Calculated results with some random noise added

Calculations on vacancy-assisted diffusion of substitutional Cl on O sites in monoclinic ZrO₂ (1+ charge state) with approximate DFT (r2SCAN) (remark: At the highest saddle the closed shell isn't the lowest electronic state) yield an E_m in the (1 0 0) plane of 2.48 eV.
With approximate hybrid DFT (HSE06), we obtain for the Mg(Al)-v(Al) complex in w-AlN (remark: Mg_Al–v_Al can rearrange into a lower defect; v_Al can rearrange into a lower defect) a binding energy E_b (neutral defects, energy cost of separating the pair) of 0.67 eV.